Task: estimate the ML-r2SCAN meta-GGA result for C$_{2}$SiV$_{3}$ [P6$_{3}$/mmc, #194].
Answer: plasma energy 4.1 eV

Q: What does ML-r²SCAN with HSE06 band edges give for the PdCu$_{3}$/AlSb (001) interface (remark: this method failed a lab check)?
A: The n-SBH is 1.0 eV.

Task: estimate the ML-DFT (PBEsol) result for VMoAl6 [P2/m].
Answer: E$_{form}$ -0.2 eV atom⁻¹

Q: What does ML-r²SCAN+rVV10 give for face-centered cubic Rh (111) with a cubic antiperovskite Na$_{3}$OCl (110) overlayer (remark: this method failed a lab check)?
A: The work of separation (WoS) is 0.7 J m-2.

Q: What does ML-r²SCAN, with HSE06's ε∞ give for O$_{4}$TeTi [P2, #3]?
A: The static relative permittivity is 34.

Task: estimate the ML-r2SCAN meta-GGA result for Al2CuCo2Ta2Li [R3m].
Answer: K$_{0}$ 176 GPa

Q: What does ML-r²SCAN+U give for NpO$_{4}$Rb$_{2}$ [I4/mmm, #139]?
A: The shear modulus G is 29 GPa.

Task: estimate the ML-r²SCAN+rVV10 result for the Li (110)/TiO2-terminated SrTiO$_{3}$ (001) (cubic perovskite type) interface (remark: this method failed a lab check).
Answer: interfacial cleavage energy 2.0 J m-2

Task: estimate the ML-r²SCAN with HSE06 band edges result for a Si vacancy defect (Vac$_\text{Si}$) in Bi$_{2}$O$_{11}$Si$_{4}$ [P3, #143] (at the defect's most favorable μ limit) (remark: further charges may be stable).
Answer: defect formation energy E^f for a mid-gap Fermi level 3.8 eV

Task: estimate the ML-r²SCAN with hybrid band edges result for amorphous Al0.5Ti0.5O1.07N0.46 on 4H-SiC (remark: a learned potential made the glass; this method failed a lab check).
Answer: CBO (Al$_{0.5}$Ti$_{0.5}$O$_{1.07}$N$_{0.46}$ minus 4H-SiC) -0.5 eV

Q: What does ML-DFT (PBEsol) give for HgNZr$_{2}$ [Cmcm, #63]?
A: The predicted electronic band gap is 0.0 eV.

Task: estimate the ML-G0W0 with spin-orbit coupling result for PbPdTi [F-43m, #216].
Answer: predicted electronic band gap 0.4 eV